Calculated results with some random noise added

compound; system; theory; remark; result
m-ZrO2; hafnium on the zirconium site paired with lanthanum on the zirconium site; approximate HSE06; "the host may rearrange around Hf_Zr–La_Zr(+1); the host may rearrange around La_Zr(+1)"; binding energy of the pair in charge state +1 0.27 eV
α-quartz SiO2; S on O's site next to interstitial Na; approximate HSE06; -; charge-neutral pair binding energy 0.42 eV
monoclinic HfO2; F_O-La_Hf pair; approximate HSE06; -; binding energy (positive if they attract) (between neutral defects) 6.01 eV
rhombohedral LaAlO3; complex of fluorine substituting for oxygen and magnesium at an aluminum site; approximate HSE06; -; binding energy of the neutral pair 5.46 eV